Surrogate-model predictions for possibly hypothetical materials (not simulated directly):

Compound & Space group & Theory & Result \\
\hline
Zr$_{6}$Nb$_{18}$AlCuSb$_{3}$ & Fm-3m, cubic & ML-r2SCAN meta-GGA & density 8.00 g/cm³ \\
FrK$_{7}$Cd$_{3}$Bi$_{3}$H$_{5}$ & P2$_{1}$/m, monoclinic & ML-HSE06 hybrid DFT & estimated least direct gap with spin-orbit coupling 0.99 eV \\